A fitted model's guesses (not calculations)

ML-HSE06 hybrid DFT run on SrNpTiO6 (P-31c) finished: predicted band gap = 3.85 eV
an ML model of a dielectric-dependent hybrid with spin–orbit coupling run on PbSnO3/KxAg1−xNbO3 (x = 0.5) heterostructure, coherently strained to (001)-oriented PrScO3 (remark: this method failed a lab check) finished: hole barrier from the first layer into the second = 0.15 eV
ML-r2SCAN+rVV10 run on C (No. 194), dilute N_C finished: heat of solution from its element = 1.02 eV
an ML model of a learned potential run on a-Si0.57Ti0.43ON0.67 finished: density = 3.32 g/cm³
ML-r2SCAN+rVV10 with HSE06 band edges run on I41/amd ZrSiO4(110) on P-1 HfZrO4(110) [baddeleyite (110)] finished: valence offset (film less substrate) = -1.03 eV
ML-r2SCAN meta-GGA run on Ir3FeHf4 (No. 139), Fe_Ir + Ir_Fe antisite pair, charge: 0 finished: energy to exchange two nearby atoms = -0.10 eV
ML-r2SCAN+rVV10 with HSE06 band edges run on monolayer GaS on Mo(111) (remark: this method failed a lab check) finished: electron barrier = 1.00 eV
an ML model of a dielectric-dependent hybrid with spin–orbit coupling run on PbHfO3/BaSnxTi1−xO3 (x = 0.25) heterostructure, coherently strained to (001)-oriented PbZr0.5Sn0.5O3 (remark: this method failed a lab check) finished: electron barrier from the first layer into the second = -0.85 eV
ML-r2SCAN with HSE06 band edges run on Al3InP4 (No. 215), P_Al (remark: further charges may be stable) finished: transition level above valence band (+1/0) = 1.51 eV
ML-r2SCAN meta-GGA run on Ac3BSe6 (Cmc21), (110) surface finished: ionization potential = 4.86 eV
ML-r2SCAN meta-GGA run on Sc4MnSi3GeRu3 (P1) finished: resistivity at 300 K = 116 μΩ cm
ML-r2SCAN with HSE06 band edges run on Re on top of 3C-SiC(001) (remark: this method failed a lab check) finished: electron barrier = 0.55 eV
ML-r2SCAN with HSE06's shift run on amorphous Al84Sr16 oxynitride with 41% N (remark: a learned potential made the glass; this method failed a lab check) finished: predicted Tauc gap = 4.11 eV
ML-r2SCAN+rVV10, averaged at 300 K run on Dy2CaO4 (No. 14) finished: mean hole mass = 3.4 mₑ
ML-r2SCAN meta-GGA run on In (No. 225), isolated Al impurity finished: heat of solution from its element = 0.51 eV
ML-r2SCAN meta-GGA run on Ti2Ni9Ga (P4/mmm), (001) surface finished: work function = 4.58 eV